ML estimates for possibly hypothetical materials (not calculations).

Crystal, Method, Remark, Formation energy per atom [eV atom⁻¹]
glassy aluminum hafnium oxide (Al0.72Hf0.28O1.64), ML-r²SCAN+rVV10, a learned potential made the glass, -3.38
amorphous Ni42Fe44Zr14, ML-r2SCAN meta-GGA, a learned potential made the glass, -0.05
glassy Al36Si5.4O46.3N12.3, ML-r²SCAN+rVV10, a learned potential made the glass, -2.75
"glassy Se-Ge-Sb (23 at.% Ge and 14 at.% Sb, balance Se)", ML-r²SCAN+rVV10, a learned potential made the glass, -0.20
"glassy Ba-Zr-Fe-N (23 at.% Zr, 16 at.% Fe and 8 at.% N, balance Ba, density 2.071 g/cm³)", ML-r²SCAN+rVV10, a learned potential made the glass, -0.05
"glassy Ga-Sb-As (33 at.% Sb and 27 at.% As, balance Ga)", ML-r²SCAN+rVV10, a learned potential made the glass, -0.06
glassy (Ti0.53Hf0.47)O2, ML-r²SCAN+rVV10, a learned potential made the glass, -3.51
amorphous In60Ta40 oxide, ML-r²SCAN+rVV10, a learned potential made the glass, -2.41
glassy Nb-Si-Ti-O (cation ratio Nb:Si:Ti = 82:12:6), ML-r²SCAN+rVV10, a learned potential made the glass, -2.87
amorphous Ti81N19, ML-r2SCAN meta-GGA, a learned potential made the glass, -0.60
amorphous Ta28Se72, ML-r²SCAN+rVV10, a learned potential made the glass, -0.78
glassy Si19.5Ti16O51.6N12.9, ML-r²SCAN+rVV10, a learned potential made the glass, -2.67
"glassy Se-Ag-Sn (15 at.% Ag and 12 at.% Sn, balance Se)", ML-r²SCAN+rVV10, a learned potential made the glass, -0.05
glassy Ta-Ga-Ba-O (cation ratio Ta:Ga:Ba = 79:13:8), ML-r²SCAN+rVV10, a learned potential made the glass, -2.97
glassy aluminum boron silicon oxide (Al0.57B0.33Si0.1O1.55), ML-r²SCAN+rVV10, a learned potential made the glass, -2.95
glassy Zn-Ge-In-O (cation ratio Zn:Ge:In = 80:14:6), ML-r²SCAN+rVV10, a learned potential made the glass, -1.61
amorphous Si35Sn23Mg22In20 oxide, ML-r²SCAN+rVV10, a learned potential made the glass, -2.42
amorphous Ca47Mo38Bi9Ti6 oxide, ML-r²SCAN+rVV10, a learned potential made the glass, -2.76
amorphous Fe67Hf33 oxynitride with 50% N, ML-r²SCAN+rVV10, a learned potential made the glass, -1.66
amorphous Sn66Zn16Al13B5 oxide, ML-r²SCAN+rVV10, a learned potential made the glass, -1.92
glassy tellurium aluminum niobium oxide (Te0.53Al0.37Nb0.1O1.865), ML-r²SCAN+rVV10, a learned potential made the glass, -1.99
"glassy Se-S-Ge (34 at.% S and 27 at.% Ge, balance Se)", ML-r²SCAN+rVV10, a learned potential made the glass, -0.19
glassy hafnium indium oxide (Hf0.63In0.37O1.815), ML-r²SCAN+rVV10, a learned potential made the glass, -3.06
amorphous Fe56B11Ta33, ML-r2SCAN meta-GGA, a learned potential made the glass, 0.07